At the ML-r²SCAN level, RbCdPO$_{4}$ (P2$_{1}$) shows a magnitude of the hydrostatic piezoelectric strain constant of 2.3 pC/N. At the ML-r²SCAN level, MgZnSi (F-43m) shows a magnitude of the hydrostatic piezoelectric strain constant of 0.2 pC/N. According to ML-r2SCAN+rVV10 and r2SCAN, CaGe$_{3}$Se$_{4}$ (Pm) has a magnitude of the hydrostatic piezoelectric strain constant of 13.1 pC/N. At the ML-r²SCAN level, Cd$_{3}$CrN$_{4}$ (Pmn2$_{1}$) shows a magnitude of the hydrostatic piezoelectric strain constant of 0.7 pC/N. At the ML-r²SCAN level, Hg$_{5}$(RaO$_{3}$)$_{3}$Cu (Cm) shows a magnitude of the hydrostatic piezoelectric strain constant of 1.0 pC/N. At the ML-r2SCAN+U and HSE06 level, Mg$_{2}$Ta$_{3}$Zn$_{4}$Cr$_{3}$O$_{18}$ (R3) shows a magnitude of the hydrostatic piezoelectric strain constant of 1.0 pC/N. According to ML-r2SCAN+U and HSE06, ZnRhTi(PO$_{4}$)$_{3}$ (R3c) has a magnitude of the hydrostatic piezoelectric strain constant of 0.6 pC/N. At the ML-r2SCAN+rVV10 and r2SCAN level, MgHgZn$_{2}$Se$_{4}$ (I-42m) shows a magnitude of the hydrostatic piezoelectric strain constant of 0.0 pC/N. At the ML-r2SCAN+rVV10 and r2SCAN level, NaLaGeS4 (P21) shows a magnitude of the hydrostatic piezoelectric strain constant of 9.1 pC/N. According to ML-r²SCAN, La$_{2}$Rb$_{2}$O$_{2}$TeSe (P4mm) has a magnitude of the hydrostatic piezoelectric strain constant of 2.0 pC/N. According to ML-r²SCAN, PdSn5Ge12O36 (C2) has a magnitude of the hydrostatic piezoelectric strain constant of 0.2 pC/N. At the ML-r²SCAN level, trigonal Al2BiO4F (P32, no. 145) shows a magnitude of the hydrostatic piezoelectric strain constant of 5.7 pC/N.